Estimates, from a fitted model

For each compound: ML-estimated volume per atom [Å³]; ML-estimated melting point [K]; ML-estimated Debye temperature θ_D [K]
Cs2As2PbO7: 19.1, 1100, 215
ErCuBr: 23, 1300, 206
K2RbInP2: 32, 980, 213
KBiPClO4: 17.2, 1100, 265
Ti3Rh: 15.7, 1600, 254
Yb6K2AlF21O: 13.4, 1400, 343
HfRh2.98Pd0.02: 14.9, 2300, 391
Ho4AlGe4Ni2: 18.9, 1700, 332
BaV4Cu3O12: 10.3, 1500, 548
Rb9Eu3Si12O32F2 (P-1): 16.0, 1400, 355
Er2Mo2N3: 13.3, 2200, 419
TmNiPb: 20, 1400, 227
Rb2FeH2C5N6S2 (C2/c): 17.6, 570, 221
Ca2Zn7F18: 12.1, 1200, 369
LuSi2O: 16.2, 1700, 384
Sr4TmCu3O12: 12.7, 1500, 401
Yb2C: 22, 1600, 196
BaCu2: 25, 960, 175
TbFe6Pb6: 19.1, 1200, 234
In6Al5O15F3 (P63/m): 11.4, 2000, 498
Sr8Ga5N10F: 16.2, 1700, 381
Co4Ge2H2O9 (Imm2): 11.0, 1400, 420
Rb2Mg5Sn3: 30, 1000, 234
Yb4Te2Se3O7: 17.5, 1400, 246